A fitted model's guesses for known or invented materials

| Crystal | Symmetry | Functional | Imaginary permittivity ε″ at 633 nm |
|---|---|---|---|
| Ce$_6$InSb$_{13}$Sn$_2$ | Amm2, orthorhombic | ML-r2SCAN+rVV10 | 18.6 |
| C$_2$SbY$_2$ | C2/m, monoclinic | ML-r2SCAN | 9.4 |
| Mg$_4$Nb$_3$ | P$\bar{3}$m1, trigonal | ML-r2SCAN+rVV10 | 23.8 |
| Ge7CuP2 | I4/mmm | ML-r2SCAN | 25.5 |
| PtSc$_4$SnY$_2$ | R$\bar{3}$m, rhombohedral | ML-r2SCAN | 15.6 |
| MgTi5GaAu2 | P2/m | ML-r2SCAN | 23.3 |
| Al$_4$BaMn | Pmma, orthorhombic | ML-r2SCAN | 22.3 |
| ZrFe4Bi | F-43m | ML-r2SCAN | 29.4 |
| ordered Ta$_{1.5}$Nb$_{1.5}$Sn | Amm2, orthorhombic | ML-r2SCAN | 26.6 |
| CaGe$_4$Rh$_4$Sc | P4/mmm, tetragonal | ML-r2SCAN | 16.8 |
| Mn2InSn3TeAu3 | P63mc | ML-r2SCAN | 24.2 |
| AsLa$_4$Po$_2$Sn | P2/m, monoclinic | ML-r2SCAN+rVV10 | 7.1 |